ML estimates for possibly hypothetical materials (not calculations)

Calculations on tetragonal K<sub>2</sub>CuCl<sub>4</sub> (space group P4<sub>2</sub>/mnm) with ML-r2SCAN+U+rVV10 yield a CBM effective mass of 14 m0. Calculations on the junction between In<sub>0.375</sub>Ga<sub>0.625</sub>As<sub>0.75</sub>P<sub>0.25</sub> and Al<sub>0.6875</sub>Ga<sub>0.3125</sub>As on a (001) GaSb substrate with ML-HSE06 + SOC (remark: this method failed a lab check) yield a conduction band offset E<sub>c</sub>(Al<sub>0.6875</sub>Ga<sub>0.3125</sub>As) − E<sub>c</sub>(In<sub>0.375</sub>Ga<sub>0.625</sub>As<sub>0.75</sub>P<sub>0.25</sub>) of 0.6 eV. With an ML model of a dielectric-dependent hybrid + SOC, we obtain for the junction between β-Al<sub>0.25</sub>In<sub>0.25</sub>Ga<sub>1.5</sub>O<sub>3</sub> and β-Al<sub>0.75</sub>Ga<sub>1.25</sub>O<sub>3</sub> on a (010) β-Al<sub>1.25</sub>Ga<sub>0.75</sub>O<sub>3</sub> substrate (remark: this method failed a lab check) a valence band offset E<sub>v</sub>(β-Al<sub>0.25</sub>In<sub>0.25</sub>Ga<sub>1.5</sub>O<sub>3</sub>) − E<sub>v</sub>(β-Al<sub>0.75</sub>Ga<sub>1.25</sub>O<sub>3</sub>) of 0.1 eV. With ML-HSE06 with spin-orbit coupling, we obtain for Sr5EuTa2As2S8 (space group P21) an estimated bandgap of 1.3 eV. With ML-r2SCAN and r2SCAN+rVV10, we obtain for triclinic Al<sub>7</sub>Si<sub>7</sub>GeSe<sub>23</sub> (space group P-1) a static dielectric constant of 10. With an ML model of the study of a defect (r2SCAN, against HSE06's band edges), we obtain for lithium at an interstitial site in rhombohedral GaAlO<sub>3</sub> (space group R-3) (remark: further charges may be stable) a defect formation energy E<sub>f</sub> (E<sub>F</sub> at midgap, most favorable chemical potentials) of 1.2 eV. With an ML model of the study of a defect (r2SCAN, against HSE06's band edges), we obtain for interstitial Se in CsPd2Te3 (space group R-3m) (remark: further charges may be stable) a defect formation energy E<sub>f</sub> (E<sub>F</sub> at midgap, most favorable chemical potentials) of 1.2 eV. Calculations on La5Al2Si2O4Cl2 (space group P3m1) with ML-r2SCAN+rVV10 yield a compression modulus of 67 GPa. Calculations on the (10-10) face of trigonal Al<sub>12</sub>Ag<sub>4</sub>Sn<sub>3</sub>Ge<sub>9</sub>Se<sub>18</sub> (space group P-3) with ML-r2SCAN+rVV10 yield a specific surface energy of 0.7 J/m^2. With ML-r2SCAN+rVV10, we obtain for amorphous Ge14Sn28Te51S7 (remark: a learned potential made the glass) a Young's modulus E of 25 GPa. With ML-r2SCAN+rVV10 with HSE06 band edges, we obtain for cubic Cu<sub>2</sub>O(111)/orthorhombic ScAlO<sub>3</sub>(100), lattice match 2 a valence band offset E<sub>v</sub>(Cu<sub>2</sub>O) − E<sub>v</sub>(ScAlO<sub>3</sub>) of 2.9 eV. With ML-r2SCAN with HSE06 band edges, we obtain for a chlorine atom occupying a sulfur lattice site in cubic Cu<sub>3</sub>NbS<sub>4</sub> (space group P-43m) (remark: further charges may be stable) a (+1/0) CTL above the VBM of 1.7 eV. With ML-r2SCAN, we obtain for rhombohedral BaNiGaSn (space group R3m) a free-carrier plasma frequency of 3.9 eV. Calculations on hexagonal ThCo<sub>24</sub>NiH<sub>5</sub>Rh (space group P6<sub>3</sub>/mmc) with ML-r2SCAN yield a G of 80 GPa. With ML-r2SCAN, we obtain for Ir and Sc on each other's sites in cubic ScIr (space group Pm-3m) (charge: 0) a ΔE for site exchange of a nearby atom pair of 5.0 eV. With ML-r2SCAN, we obtain for tetragonal Lu<sub>5</sub>Zr<sub>3</sub>Si<sub>3</sub>O<sub>3</sub> (space group I4/mcm) an estimated bandgap of 0.0 eV.